Estimates, from a fitted model

For each compound: ML-estimated characteristic Debye temperature [K]; ML-estimated Young's modulus [GPa]; ML-estimated formation enthalpy per atom [eV per atom]; ML-estimated bulk modulus [GPa]; ML-estimated volume per atom [Å³ per atom]
Cs₅AgCl₆: 146 20.4 -2.0 17.5 35.6
ZnFe₃P: 416 196 -0.29 156 12.27
Ti₇Pd₃: 360 159 -0.38 143 16.11
Sc₈S: 368 95 -0.55 65 23.0
Zn₂Tl₃O₄: 181 45.0 -1.1 41.5 17.37
KZr2P2: 332 99 -1.2 65 22.8
MgSnP₂: 346 74 -0.42 63 24.7
TmPIn: 235 91 -1.0 71 22.9
Ta₇Ru: 280 220 -0.15 216 17.51
Xe0.94Cr0.06: 71.9 5.5 -0.41 4.82 55.8
Sc₃Fe₅O₁₂: 606 201 -2.5 177 11.02
Zn₈Pt₅: 291 150 -0.49 150 14.75
BaFe1.5Rh0.5As2: 291 104 -0.68 70 20.7
Nd₂TiI₄NCl₃: 150 28.8 -1.8 22.4 30.9
ZnSn₂O₆: 479 204 -1.7 188 11.58
CrTe₃Sn: 181 41.0 -0.31 33.2 28.8
HgBa₂Ca₂Cu₃O₈.₁₃: 343 120 -1.9 94 14.65
Y₂SiS₅: 338 84 -1.8 66 21.4
LaCr₄P₁₂: 560 216 -0.53 121 15.05
InTmPd2: 233 103 -0.9 115 18.51
Ta₂WO₈: 388 202 -2.7 141 13.70
La7Zr2Ni3: 160 39.1 -0.24 39.9 28.2
Ca3Al2Si6O18: 680 173 -3.3 134 11.60
Ir₀.₅₈Rh₀.₃₄₂Ni₀.₀₁₈Se₂: 233 111 -0.43 112 18.92
P21/c KSi2Zn2: 350 77 -0.12 46.3 20.9
BaMn2Al2: 281 74 -0.18 47.6 22.7
TiAl2Ag5: 261 109 -0.14 105 16.58
Tm₂N₃: 397 233 -1.5 159 13.26
Br4PbNd2O6: 220 57 -1.9 52 19.87
CsSnGaS₄: 186 28.2 -1.0 19.0 29.7
VFeGeB: 515 255 -0.39 195 11.04
Na2Zr2As2O: 260 83 -1.5 64 19.70